Actually the ML-estimated linear thermal expansion coefficient of Fe(ORb)2 is 31.9 10⁻⁶/K.